# Learned estimates of DFT results for real and hypothetical materials

[ML-r2SCAN with HSE06 band edges] Er5Si3 in contact with β-Ga2O3(100) (remark: this method failed a lab check; 4f levels left out): barrier height Φ_Bn = 0.02 eV
[ML-r²SCAN] ordered Na1.2Li0.8BaCdH6 (R3m): electronic part of the relative permittivity at the r²SCAN level = 3.87
[ML-HSE06+D3] Pb3CdSe4 (R-3m): electronic dielectric constant = 14.1
[ML-r2SCAN+rVV10] Ag3As2 (P3): formation energy per atom = 0.08 eV atom⁻¹